Machine-learning estimates, not calculations

estimated r2SCAN+rVV10 gives trigonal Sb₂Te(0001) on top of NaCl-type ThGe(100) an ideal work of separation of 0.82 J/m².
estimated r2SCAN+rVV10 predicts that orthorhombic BaTiO₃(010) on top of trirutile Bi₂MgO₆(110) has an ideal work of separation of 1.63 J/m².
estimated r2SCAN+rVV10 gives FeB-type ZrGe(110) on top of rhombohedral RbNdS₂(10-11) (remark: this method failed a lab check: work of separation) an ideal work of separation of 0.74 J/m².
estimated r2SCAN+rVV10 predicts that rhombohedral Bi(0001) on top of tetragonal TiAl(001) has an ideal work of separation of 2.16 J/m².
estimated r2SCAN+rVV10 predicts that P-62m SrAs(10-10) on F-43m GaSb(110) has an ideal work of separation of 1.01 J/m².
estimated r2SCAN+rVV10 predicts that Pm-3m NdCd(111) on Fm-3m KBr(100) (remark: this method failed a lab check: work of separation) has an ideal work of separation of 0.42 J/m².
estimated r2SCAN+rVV10 predicts that Pnma TiSi(110) on Fm-3m Th(111) has an ideal work of separation of 2.54 J/m².
estimated r2SCAN+rVV10 predicts that hexagonal Pm(0001) on top of bcc W(110) has an ideal work of separation of 3.41 J/m².
estimated r2SCAN+rVV10 gives orthorhombic Cu₂GeTe₃(010) on top of orthorhombic PbBi₂S₄(001) (remark: this method failed a lab check: work of separation) an ideal work of separation of 0.42 J/m².
estimated r2SCAN+rVV10 predicts that CuZn(110) in contact with Ta₃N₅(110) (pseudobrookite structure) (remark: this method failed its lab check) has an ideal work of separation of 1.19 J/m².
estimated r2SCAN+rVV10 gives hexagonal WC(11-20) on top of orthorhombic Pd₃Te₂(021) an ideal work of separation of 2.95 J/m².
estimated r2SCAN+rVV10 gives antiperovskite K₃OI(100) on top of triclinic HfZrO₄(001) [baddeleyite (001)] an ideal work of separation of 2.07 J/m².
estimated r2SCAN+rVV10 predicts that monoclinic NbSe₃(001) on top of orthorhombic Sr₂Ta₂O₇(010) (remark: this method failed a lab check: work of separation) has an ideal work of separation of 0.31 J/m².
estimated r2SCAN+rVV10 predicts that orthorhombic Pd₃Te₂(010) on top of tetragonal ZrO₂(001) (remark: this method failed a lab check: work of separation) has an ideal work of separation of 0.67 J/m².
estimated r2SCAN+rVV10 gives delafossite PtCoO₂(01-12) on top of MAX-phase V₂GaC(10-10) an ideal work of separation of 2.51 J/m².
estimated r2SCAN+rVV10 gives bcc Ra(110) on top of skutterudite CoSb₃(110) (remark: this method failed a lab check: work of separation) an ideal work of separation of 1.54 J/m².